Task: estimate the ML-DFT-HSE06 result for Hf9Te2 (Pbam).
Answer: predicted band gap 0.00 eV